ML-DFT-r2SCAN gives a CaHf$_{2}$Ir$_{2}$(107) slab (I4/mmm) an E$_{vac}$ − E$_{F}$ of 3.33 eV. ML-r2SCAN+rVV10 predicts that Rb2NiSe2 (Immm) (remark: without LO-TO splitting) has a highest-frequency Γ mode without LO–TO splitting of 257 cm⁻¹. an ML model of a learned potential gives a-As$_{17}$Se$_{83}$ a dens. of 4.15 g cm⁻³. ML-DFT-r2SCAN predicts that SiSn$_{5}$Pt$_{4}$O$_{9}$ (Pmn2$_{1}$) has a formation energy from the elements of -1.54 eV atom⁻¹. ML-r2SCAN+rVV10 predicts that amorphous Hf61In23Sn16 oxide (remark: a learned potential made the glass) has an elastic modulus of 135 GPa. ML-DFT-r2SCAN predicts that Rb$_{3}$Y$_{2}$(SbO$_{4}$)$_{3}$ (Ia$\bar{3}$d) has a modulus of elasticity in shear of 44.5 GPa. ML-r2SCAN+rVV10 predicts that amorphous Si55Zr41Sc4 oxide (remark: a learned potential made the glass) has an elastic modulus of 83 GPa. ML-DD-RSH-CAM with spin-orbit coupling predicts that Si6As8Se3 (P3m1) has an estimated VBM–CBM gap of 1.15 eV. ML-r2SCAN+U gives Na$_{2}$BaNpO$_{4}$ (P2/m) an estimated VBM–CBM gap of 1.79 eV. ML-DFT-r2SCAN predicts that TiAl on Ge(001) has an energy per unit interface area of 0.44 J m⁻². ML-DFT-HSE06 predicts that Ac$_{3}$GdCu$_{4}$Pt$_{4}$O$_{24}$ (P$\bar{3}$1c) has an estimated VBM–CBM gap of 0.08 eV. ML-HSE06+D3 gives K$_{2}$B$_{2}$S$_{7}$ (C2/c) a formation energy from the elements of -0.73 eV atom⁻¹. ML-r2SCAN+rVV10 predicts that Te$_{8}$Pd$_{10}$Pt$_{5}$Se$_{4}$ (R$\bar{3}$m) has a bulk modulus K of 84 GPa. ML-r2SCAN with HSE06 band edges predicts that Hf$_{3}$Rh$_{5}$ on top of ZnS(110) (remark: this method failed a lab check) has an electron Schottky barrier of 1.19 eV. ML-DFT-r2SCAN predicts that a Sr$_{8}$Hf$_{7}$WO$_{24}$(001) slab (P$\bar{1}$) has a γ$_{surf}$ of 1.31 J m⁻². ML-r2SCAN+rVV10 predicts that C16H14N8S2 (P21/c) has a m$_{h}$* of 6.3 m0.